Surrogate-model predictions

Crystal	Case	Theory	Remark	Result
theta-alumina	Hf(Al)–S(O) complex	ML-HSE	-	complex binding energy (Fermi energy at the valence band edge, positive if bound) -1.2 eV
3C-silicon carbide	Au(C)–Sc(C) complex	surrogate HSE	-	complex binding energy ((Au(C)–Sc(C)) (q = -1) from Au(C) (q = -1) + Sc(C) (q = 0), positive if bound) 1.48 eV
monoclinic hafnium oxide	Re(Hf)–Cu(i) complex	estimated HSE	-	complex binding energy ((Re(Hf)–Cu(i)) (q = +3) from Re(Hf) (q = +2) + Cu(i) (q = +1), positive if bound) -0.04 eV
wurtzite gallium nitride	Ge(Ga)–Na(Ga) complex	estimated HSE	shallow levels aren't counted	transition level ε(0/-) measured from the VBM 0.76 eV